A fitted model's guesses (not first-principles results):

When Sn solute in Ti at 850 K is calculated with ML-DFT-r2SCAN, the ΔG_seg at grain boundaries is -0.23 eV.
We ran ML-r2SCAN+U+rVV10 on Rb7Cu8BrCl22 in C2/c, monoclinic and found that its formation energy per atom is -1.32 eV atom⁻¹.
When Ti3B4(001) on a LaYO3(001) substrate is calculated with ML-r2SCAN+rVV10 with HSE06 band edges (remark: this method failed a lab check), the φBn is 2.05 eV.
We ran ML-r2SCAN+rVV10 on the (010) surface of CdZnTe2 in Pmc21 (from the bulk band edges) and found that its IP is 5.37 eV.
We ran ML-DFT-r2SCAN on Fe5Se2S6 in C2/m, monoclinic and found that its elastic shear modulus is 24.9 GPa.
When Sr4Ca3AgAu in Cmce, orthorhombic is calculated with ML-DFT-r2SCAN, the ωp is 2.54 eV.
When Ga29Sb20S51 glass is calculated with ML-r2SCAN with HSE06's shift (remark: a learned potential made the glass; this method failed a lab check), the estimated Tauc band gap is 1.20 eV.
We ran ML-DFT-r2SCAN on Ba2Cu2SnSb3 in P-3m1, trigonal and found that its estimated bandgap energy is 0.00 eV.
We ran ML-DFT-r2SCAN on Li2ThPt3 in P6/mmm, hexagonal and found that its ωp is 4.69 eV.
We ran ML-DFT-r2SCAN on amorphous SiO2/HfO2 with an oxide layer of 75% Mo and 25% Al (remark: a learned potential made the glass; this method failed a lab check; the HfO2 is largely crystalline) and found that its Vth shift is -0.076 V.
We ran ML-r2SCAN+D4 on C16H2O6Ca16Sn18S2 in P-1 and found that its incompressibility is 51.9 GPa.
When the (100) Bi2GeSe5 surface in P2_1/c, monoclinic is calculated with ML-r2SCAN+rVV10, the IP is 5.70 eV.
When Nd2Nb3Si4 in Pnma, orthorhombic is calculated with ML-DFT-r2SCAN, the elastic shear modulus is 89 GPa.
When C18H16N2PtS2 in P1 is calculated with ML-r2SCAN+rVV10, the formation energy per atom is 0.01 eV atom⁻¹.
We ran ML-GW (G0W0 from r2SCAN) on C8H6F3NO in P-31c, trigonal and found that its estimated bandgap energy is 6.34 eV.
When Cu vacancy in NdCuS2 in P21/c is calculated with ML-r2SCAN with HSE06 band edges (remark: further charges may be stable; 4f levels left out), the ε(-1/0) − Ev is 0.01 eV.
We ran ML-r2SCAN+rVV10 on Ba2Ni3AgBi4 in P-4m2, tetragonal and found that its elastic shear modulus is 27.7 GPa.
We ran ML-DFT-r2SCAN on (SiO2)0.93(La2O3)0.043(B2O3)0.027 glass (remark: a learned potential made the glass) and found that its total dielectric constant (electronic + ionic) is 4.86.
We ran ML-r2SCAN+rVV10 with HSE06 band edges on Ag(100) on a rhombohedral CuAlO2(01-12) substrate (remark: this method failed a lab check) and found that its φBn is 1.38 eV.
When the (110) Au2MnGeSe4 surface in Pmn2_1, orthorhombic (from the bulk band edges) is calculated with ML-DFT-r2SCAN, the IP is 5.43 eV.
We ran an ML model of the study of adsorption in HSE06+D4 (starting from r2SCAN's structures) on the (001) Pd13S2 surface in P-1, triclinic and found that its sulfur adsorption energy E_ads at the HSE06-D4 level is -1.71 eV.
We ran ML-r2SCAN, quasi-harmonic to first order on CaSm14Al2Os21Ru8 in P1 and found that its r2SCAN-calculated average linear thermal expansivity at T = 300 K is 6.4 ×10⁻⁶ K⁻¹.
When TaNbAs2O10 in P41212 is calculated with ML-r2SCAN+U, the hole mass is 5.4 m₀.
We ran ML-r2SCAN, quasi-harmonic to first order on La2Sc4Si6O21 in C2/m, monoclinic and found that its r2SCAN-calculated average linear thermal expansivity at T = 300 K is 3.4 ×10⁻⁶ K⁻¹.
We ran ML-r2SCAN+rVV10 on the (010) MgZnTe2 surface in Pna2_1, orthorhombic (from the bulk band edges) and found that its IP is 5.79 eV.
We ran ML-DFT-r2SCAN on wolframite-type gallium orthoniobate and found that its ε(0) is 24.6.
When Mg2Au on ZnO(10-10) is calculated with ML-r2SCAN with HSE06 band edges (remark: this method failed a lab check), the φBn is -0.17 eV.
When a neutral O vacancy in Zr9HfO20 in C2/m (O-rich) is calculated with ML-DFT-r2SCAN, the defect formation energy is 6.17 eV.
We ran ML-DFT-r2SCAN on the (201) U2Ga surface in C2/m, monoclinic and found that its surface energy per unit area is 1.41 J m-2.
We ran ML-r2SCAN+rVV10 with HSE06 band edges on Ag(111) on Al-ended LiAlO2(101) (γ-LiAlO2 structure) and found that its φBn is 3.32 eV.
We ran ML-HSE06 with spin–orbit coupling on In0.75Al0.25P/Hg0.6875Cd0.3125S0.8125Te0.1875 on InP(001) (remark: this method failed a lab check) and found that its conduction band step from In0.75Al0.25P to Hg0.6875Cd0.3125S0.8125Te0.1875 is -1.16 eV.
We ran ML-HSE06 with spin–orbit coupling on the ZnxCd1−xSe (x = 0.6875)/InxAl1−xP (x = 0.875) heterojunction on GaAs(001) (remark: this method failed a lab check) and found that its conduction band step from Zn0.6875Cd0.3125Se to In0.875Al0.125P is 0.17 eV.